Machine-learning estimates, not calculations

compound; theory; work of separation [J/m2]
cubic Ni(110) deposited on cubic Rh(111); ML-estimated r2SCAN+rVV10; 4.2
tetragonal TaNi2(001) deposited on tetragonal Nb5Si3(100); ML-estimated r2SCAN+rVV10; 4.55